Within ML-hybrid DFT (HSE06), NiSbO4 (Imma) is found to have a predicted energy gap including spin-orbit interaction of 2.3 eV.
MoV2N3 (P-62m) was studied in ML-DFT (r2SCAN), where its maximum on-site magnetic moment equals 0.6 μ_B.
Within ML-HSE06+SOC, the Ge1−xSnx (x = 0.09375)/Al0.875Ga0.125As0.6875Sb0.3125 interface on a (001) GaAs substrate is found to have a predicted band gap of Al0.875Ga0.125As0.6875Sb0.3125 of 1.3 eV.
Mo3NaH7O3 (P6_3/mmc) was studied in ML-r2SCAN+rVV10 and r2SCAN, where its αe equals 1.6.